Wherever a method is named below, the value is a machine-learned estimate of what it would give, not a calculation or measurement. Some random noise has been added.

For the pair binding energy (energy released on pairing) for neutral defects for a pair made of a C-on-Al substitution and a Ca-on-Al substitution in wurtzite AlN, the surrogate HSE06 value is 4.5 eV.
When a vacancy of Ga next to Pd on Ga's site in zinc-blende GaP (F-43m) is treated with surrogate HSE06, the complex binding energy for neutral pair from neutral constituents (isolated defects minus complex) is 0.29 eV.
In surrogate HSE06, the association energy (neutral pair from neutral constituents, isolated defects minus complex) associated with arsenic on the oxygen site neighboring scandium on the aluminum site in corundum (aluminum oxide) is -0.6 eV.
With the surrogate HSE06 functional, the complex binding energy (positive = bound) for neutral pair from neutral constituents for Pd at the Ga position neighboring a B interstitial in GaSb works out to 1.4 eV.
Entry for a pair made of a Cd-on-Al substitution and a S-on-O substitution (Cd_Al–S_O) in θ-aluminum oxide (C2/m): surrogate HSE06 pair binding energy for neutral pair from neutral constituents (> 0 is attractive) = 0.6 eV.
With exchange and correlation described by surrogate HSE06, the binding energy (neutral pair relative to its separate neutral parts, positive if bound) for the Mo_W substitutional defect paired with a single titanium adatom at nearest-neighbour distance in 1L-WSe2 is about 1.9 eV.
If surrogate HSE06 is used for a nearest-neighbor Ca$_{Cu}$–Ti$_{i}$ pair in cuprite Cu$_{2}$O, the resulting E$_{bind}$ (neutral pair from neutral constituents, positive = bound) is about 1.10 eV.
With surrogate HSE06, the complex binding energy (neutral defects, positive means attraction) for H on N's site next to interstitial Mn in wurtzite AlN (P63mc) is about 3.2 eV.
